C2AS (P1, no. 1); ML-r2SCAN (remark: without LO-TO splitting); highest optical phonon frequency at Γ 1013 1/cm
GaNi2SbTi2 (I-42d, no. 122); ML-r2SCAN (remark: without LO-TO splitting); highest optical phonon frequency at Γ 292 1/cm
MnNi9Sn2 (P4/mmm, no. 123); ML-r2SCAN (remark: without LO-TO splitting); highest optical phonon frequency at Γ 294 1/cm
GeNiO2 (C2/m, no. 12); ML-r2SCAN (remark: without LO-TO splitting); highest optical phonon frequency at Γ 682 1/cm
Be3Pb4Ge3O12S (P3); ML-r2SCAN+U (remark: without LO-TO splitting); highest optical phonon frequency at Γ 918 1/cm
O8SnTh3 (F-43m, no. 216); ML-HSE06 (remark: without LO-TO splitting); highest optical phonon frequency at Γ 667 1/cm
BaCd2MoO6 (R3, no. 146); ML-r2SCAN (remark: without LO-TO splitting); highest optical phonon frequency at Γ 765 1/cm
Ba6O8Rh (Fm-3m, no. 225); ML-r2SCAN (remark: without LO-TO splitting); highest optical phonon frequency at Γ 508 1/cm
F12RaTa2 (P1, no. 1); ML-r2SCAN (remark: without LO-TO splitting); highest optical phonon frequency at Γ 707 1/cm
Eu3ZnGe2Te2S6 (P-3m1); ML-r2SCAN (remark: without LO-TO splitting); highest optical phonon frequency at Γ 394 1/cm
TlPb2Cl5 (P21/c); ML-r2SCAN+rVV10 (remark: without LO-TO splitting); highest optical phonon frequency at Γ 219 1/cm
FH2NZn (Pna2_1, no. 33); ML-r2SCAN+U (remark: without LO-TO splitting); highest optical phonon frequency at Γ 3628 1/cm
F2Ga2GeO4 (Pnma, no. 62); ML-r2SCAN (remark: without LO-TO splitting); highest optical phonon frequency at Γ 856 1/cm
CrH2P3O10·2H2O (P2/c, no. 13); ML-r2SCAN+U (remark: without LO-TO splitting); highest optical phonon frequency at Γ 3675 1/cm
FeHfTaO6 (P42nm); ML-r2SCAN+U (remark: without LO-TO splitting); highest optical phonon frequency at Γ 841 1/cm
Cl2Cs2I4Sn (C2/m, no. 12); ML-r2SCAN+rVV10 (remark: without LO-TO splitting); highest optical phonon frequency at Γ 264 1/cm
AsPt5Zn (Pca2_1, no. 29); ML-r2SCAN (remark: without LO-TO splitting); highest optical phonon frequency at Γ 247 1/cm
ferrous sulphate (Cmcm, no. 63); ML-r2SCAN+U (remark: without LO-TO splitting); highest optical phonon frequency at Γ 1226 1/cm
CaMnS5Y2 (I4/mcm, no. 140); ML-r2SCAN (remark: without LO-TO splitting); highest optical phonon frequency at Γ 396 1/cm
Mn3Nb4NiO14 (P2_1, no. 4); ML-r2SCAN+U (remark: without LO-TO splitting); highest optical phonon frequency at Γ 833 1/cm
GeMoO4 (Pmc2_1, no. 26); ML-r2SCAN+U (remark: without LO-TO splitting); highest optical phonon frequency at Γ 835 1/cm
S6ScTm3 (Ia-3, no. 206); ML-r2SCANh (remark: without LO-TO splitting); highest optical phonon frequency at Γ 351 1/cm
ordered Si1.5Sn0.5NiC9 (P2_1/m, no. 11); ML-r2SCAN (remark: without LO-TO splitting); highest optical phonon frequency at Γ 1699 1/cm
AcSbOSe2 (P4/nmm); ML-PBEsol+U (remark: without LO-TO splitting); highest optical phonon frequency at Γ 430 1/cm